Compound, Space group, System, Theory, Remark, Result
amorphous SiO2/HfO2 with an oxide layer of 75% Nd and 25% Li, -, -, ML-r²SCAN, a learned potential made the glass; this method failed a lab check; the HfO2 is largely crystalline, threshold shift -0.692 V
BeS, "P6₃mc, No. 186", -, ML-r²SCAN, -, formation energy -1.23 eV/atom
Ca4Cu2Sc2O9, Fmmm, -, ML-r2SCAN+U, -, bulk modulus 126 GPa
Ir, Fm-3m, dilute Ti solute, ML-r²SCAN, -, heat of solution from its element -2.86 eV
Ag2Ni2O5, Fmmm, -, ML-r2SCAN+U, -, estimated band gap 0.00 eV
O₅TaV, "P2₁/c, No. 14", hydrogen at an interstitial site (Hᵢ), ML-HSE06, further charges may be stable, transition level above valence band (+1/0) 3.06 eV
Ag₂O₃Te, "P2₁/c, No. 14", tellurium vacancy (V_Te), ML-r2SCAN with HSE06 band edges, further charges may be stable, transition level above valence band (+1/0) 0.74 eV
"interface of InₓGa₁₋ₓAs (x = 0.625) with InₓAl₁₋ₓAs (x = 0.5), pseudomorphic on InP(001)", -, -, ML-HSE06 + spin-orbit coupling, this method failed a lab check, hole barrier from the first layer into the second 0.30 eV